Surrogate-model predictions

Calculations on Pm-3m Pd3Sn(100) on Fm-3m ErSb(100) with ML-r2SCAN+rVV10 yield a work of interfacial separation of 2.53 J m⁻².
Calculations on Pm(0001) on an In2Ge2O7(010) substrate with ML-r2SCAN+rVV10 (remark: this method failed a lab check: work of separation) yield a work of interfacial separation of 3.04 J m⁻².
Calculations on monoclinic MoO2(010) on a B13C2(0001) substrate with ML-r2SCAN+rVV10 yield a work of interfacial separation of 4.09 J m⁻².
Calculations on CoAsS(010) on a Sb2Se3(100) substrate with ML-r2SCAN+rVV10 yield a work of interfacial separation of 0.46 J m⁻².
With ML-r2SCAN+rVV10, we obtain for Nb2AlC(0001) on a GaP(110) substrate (remark: this method failed a lab check: work of separation) a work of interfacial separation of 3.38 J m⁻².
With ML-r2SCAN+rVV10, we obtain for cubic GeTe(100) on a Sb2AsS2(20-1) substrate a work of interfacial separation of 0.4 J m⁻².
Calculations on Nb(110) on a BaNb4O6(001) substrate with ML-r2SCAN+rVV10 yield a work of interfacial separation of 2.3 J m⁻².
Calculations on Pt2Si(100) on a cubic SrZrO3(100) substrate with ML-r2SCAN+rVV10 (remark: this method failed a lab check: work of separation) yield a work of interfacial separation of 1.23 J m⁻².